ML-HSE06 gives Y<sub>2</sub>P<sub>2</sub>Se<sub>6</sub> (C2/m, no. 12) an electronic permittivity of 6.4.
ML-r²SCAN predicts that Ag2In2Te3Se (C2) has an electronic permittivity by r2SCAN of 10.
ML-r²SCANh predicts that ScBeSi<sub>2</sub>Sn<sub>3</sub>O<sub>13</sub> (C2/m, no. 12) has an electronic permittivity of 3.7.
ML-HSE06 gives Y<sub>2</sub>FeGaO<sub>6</sub> (P2<sub>1</sub>/c, no. 14) an electronic permittivity of 4.5.
ML-HSE06 predicts that NaLi3Si2O6 (R3m) has an electronic permittivity of 2.5.
ML-HSE06 gives Ba<sub>3</sub>Y(BO<sub>3</sub>)<sub>3</sub> (R-3, no. 148) an electronic permittivity of 3.1.
ML-HSE06 predicts that Y<sub>18</sub>InSi<sub>6</sub>BS<sub>42</sub> (P1, no. 1) has an electronic permittivity of 6.1.
ML-HSE06 predicts that Sr<sub>3</sub>Zn<sub>5</sub>Ag<sub>2</sub>Sb<sub>3</sub>F<sub>9</sub> (P1, no. 1) has an electronic permittivity of 5.9.